Every entry in this file is a machine-learned estimate of what the listed functional would return, not a calculated or measured result. Some random noise has been added.

At the estimated HSE level, the association energy (neutral defects, positive means attraction) for interstitial copper complexed with interstitial lithium in zinc-blende SiGe (ordered alloy) is about 0.48 eV.
In the estimated HSE description of the complex formed when the W_i defect joins the Ge2V complex in Si, the capture energy (drop in energy on adding one neutral interstitial to the neutral cluster) is about 3.40 eV.
For the pairing energy (neutral pair from neutral constituents, energy cost of separating the pair) for the Na-Ni pair (NaGe–NiGe) in diamond-cubic germanium (Fd-3m), the estimated HSE value is 1.6 eV.
The estimated HSE prediction for the trap binding energy (last interstitial only, all species neutral, positive if trapped) of the defect in diamond-cubic Ge (Fd-3m) made by adding an extra Fe atom between lattice sites to a monovacancy with three Al substituted in its first shell is 2.4 eV.
For Hf on Ge's site next to interstitial Sc in zinc-blende SiGe (F-43m, an ordered alloy), we find the estimated HSE pairing energy (isolated defects minus complex) for neutral defects to be 1.4 eV.
Method: estimated HSE; property: binding energy (positive if they attract) (between neutral defects); structure: the Nb–Zn complex (Nb$_{Si}$–Zn$_{i}$) in zinc-blende SiGe (long-range-ordered alloy); value: 2.86 eV.
Method: estimated HSE; property: total binding energy (energy released on assembling the neutral cluster from isolated neutral defects); structure: a monovacancy with three Ga substituted in its first shell in diamond cubic Si (Fd-3m); value: 4.36 eV.
We consider the Mn_Si–Se_Ge pair in zinc blende GeSi (ordered mixed crystal), for which the estimated HSE Eb (energy cost of separating the pair) for neutral defects is 2.4 eV.
With estimated HSE, the binding energy (positive if they attract) (between neutral defects) for a complex of a Co interstitial and a F interstitial in diamond-cubic Ge is 1.2 eV.
Our estimated HSE estimate of the pair binding energy for neutral pair from neutral constituents (isolated defects minus complex) for Mn on Si's site next to Sb on Si's site in zinc-blende SiGe (F-43m, an ordered alloy) is 1.56 eV.
For the binding energy (positive if they attract) (between neutral defects) of Mn on Ge's site next to O on Ge's site in diamond-cubic Ge (Fd-3m), estimated HSE yields about 2.0 eV.
According to estimated HSE, the binding energy (positive if they attract) (between neutral defects) for an interstitial tungsten atom complexed with an interstitial niobium atom in germanium (Ge) equals 1.8 eV.
Method: estimated HSE; property: interstitial binding energy (relative to the existing neutral cluster and a distant neutral interstitial, positive if bound); structure: one Cu atom in an interstitial position attached to the ZnV cluster in diamond-cubic Ge (Fd-3m); value: about 3.30 eV.
Property: binding energy E<sub>b</sub> for neutral defects (positive means attraction); system: the Li-W pair (Li<sub>Si</sub>–W<sub>i</sub>) in zinc-blende SiGe (ordered mixed crystal); estimated HSE value: about 2.20 eV.
The association energy for neutral pair from neutral constituents (positive if bound) for B on Ge's site next to Ca on Ge's site in zinc-blende SiGe (F-43m, an ordered alloy), according to estimated HSE, is about 0.69 eV.
Q: What is the estimated HSE full dissociation energy (cost of separating the cluster into a vacancy and individual dopants, all neutral) for a cluster of one C and one S substituted next to a vacancy in diamond cubic Si (Fd-3m)? A: 3.60 eV.
We report the estimated HSE attachment energy (one extra neutral interstitial joining a neutral cluster, positive if bound) for the Li interstitial attached to the dopant-decorated vacancy InV in diamond-cubic Ge (Fd-3m) as about 1.2 eV.
